Surrogate-model predictions

When Be on Si's site next to In on Ge's site in zinc-blende SiGe (F-43m) (an ordered alloy) is calculated with ML-HSE06, the pair binding energy (isolated defects minus complex) for Be_Si⁻² + In_Ge⁻¹ + 2 h⁺ -> (Be_Si-In_Ge)⁻¹ is 0.03 eV. When Re on Si's site next to interstitial C in alpha-quartz SiO2 (P3221) is calculated with estimated HSE06, the pair binding energy (isolated defects minus complex) for neutral defects is 2.73 eV. When the antimony–nitrogen complex (Sb_Al–Nᵢ) in wurtzite AlN (P6₃mc, #186) is calculated with ML-estimated HSE06, the pair binding energy (isolated defects minus complex) for neutral defects is 2.29 eV. When the niobium–chlorine complex (Nb_In–Clᵢ) in cubic InP (F4̄3m, #216) is calculated with ML-estimated HSE06, the pair binding energy (isolated defects minus complex) for Nb_In⁺² + Clᵢ⁺¹ -> (Nb_In-Clᵢ)⁺³ is -0.24 eV. When C on As's site next to interstitial Cr in zinc-blende GaAs (F-43m) is calculated with ML-estimated HSE06, the pair binding energy (isolated defects minus complex) for neutral defects is 1.54 eV. We ran surrogate HSE06 on interstitial H next to interstitial vanadium (V, which isn't a vacancy) in monoclinic ZrO2 (P21/c) and found that its pair binding energy (isolated defects minus complex) for Hᵢ⁺¹ + vanadiumᵢ⁺³ -> (Hᵢ-vanadiumᵢ)⁺⁴ is -0.31 eV. When the iron–potassium complex (Fe_Si–Kᵢ) in beta-Si₃N₄ is calculated with estimated HSE06, the pair binding energy (isolated defects minus complex) for Fe_Si⁻² + Kᵢ⁺¹ -> (Fe_Si-Kᵢ)⁻¹ is 1.88 eV. We ran estimated HSE06 on Sc on Ga's site next to interstitial O in β-Ga2O3 (C2/m) and found that its pair binding energy (isolated defects minus complex) for Sc_Ga⁰ + Oᵢ⁻² -> (Sc_Ga-Oᵢ)⁻² is 0.88 eV.